Estimated by a model fitted to DFT

crystal  space group  system  theory  result
monoclinic HfO2  P21/c  Lu on Hf's site next to interstitial C  ML-HSE  binding energy Eb for Lu_Hf (q = -1) + Cᵢ (q = -2) -> (Lu_Hf-Cᵢ) (q = -3) (positive means attraction) -0.2 eV
θ-Al₂O₃  -  pair made of an O vacancy and substitutional Sc on the Al site  ML-HSE  binding energy Eb for Sc_Al (q = 0) + V_O (q = +2) -> (Sc_Al-V_O) (q = +2) (positive means attraction) 0.2 eV